Estimated by a model fitted to DFT

formula	symmetry	case	theory	result
fcc Pt	-	Ba_Pt–V_Pt pair	ML-estimated r2SCAN	migration barrier 2.18 eV
Al2O3	C2/m	Ta migration by the interstitial mechanism, θ-phase, charge +5	ML-estimated HSE06	hopping barrier for long-range diffusion 2.27 eV
GaSb	F-43m	calcium migration by the vacancy mechanism, zinc-blende, on Ga's site, paired with a vacancy of Ga, charge +2	estimated r2SCAN	migration enthalpy 1.8 eV
SiC	-	interstitial Ti, q = 0, 3C	surrogate HSE06	migration barrier 2.28 eV